At the ML-DFT (r2SCAN) level, Ba2SrNd6Te12 (space group P-1) (remark: 4f levels left out) shows a r2SCAN-calculated gap in the absence of spin-orbit effects of 1.13 eV.